Properties predicted by machine learning for known or invented materials (not simulated directly).

With ML-r2SCAN+rVV10, we obtain for Y3Ag3SnGe2Te9 in P21, monoclinic (remark: without LO-TO splitting) a highest-frequency Γ mode without LO–TO splitting of 196 cm-1.
Calculations on a La_Hg center in AuHg2AlTe4 in I-4, tetragonal (in the growth that favours it most) with ML-r2SCAN+rVV10 with HSE06 band edges (remark: further charges may be stable) yield a midgap formation energy of 1.47 eV.
With ML-r²SCAN, we obtain for the ScPt3/AlGaN2 (10-10) interface an interfacial energy of 1.29 J/m².
With ML-r2SCANh, we obtain for Ge23SiO48 in C2 a predicted band gap Eg of 4.91 eV.
With ML-r²SCAN, we obtain for the (001) surface of TaRh4Ge in I4/mmm a workfunction of 4.71 eV.
With ML-r²SCAN, we obtain for a Ni3Pb gate electrode on amorphous ZrO2 (remark: a learned potential made the glass; this method failed a lab check) an effective work function of the metal on the dielectric of 4.22 eV.
With ML-r2SCAN+rVV10, we obtain for Y4Ni2Se5 in P-1, triclinic a free-carrier plasma frequency of 1.33 eV.
Calculations on CuMgScS3 in P-42m with ML-r2SCAN+rVV10 yield a K0 of 73 GPa.
Calculations on a Bi2Sc2In2O9(201) slab in Pbam, orthorhombic (from the bulk band edges) with ML-r²SCAN yield an ionization potential of 5.98 eV.
Calculations on YCuF6 in R-3, rhombohedral (at 300 K) with ML-r²SCAN yield a κ_lat without phonon-isotope scattering of 3.15 W/m·K.
With ML-r²SCAN, we obtain for a largely disordered Zr3Cr gate electrode on amorphous Al2O3 (remark: a learned potential made the glass; this method failed a lab check) an effective work function of the metal on the dielectric of 3.59 eV.
With ML-r²SCAN, we obtain for Cu3(GeF6)F6 in Im-3m, cubic a K0 of 98 GPa.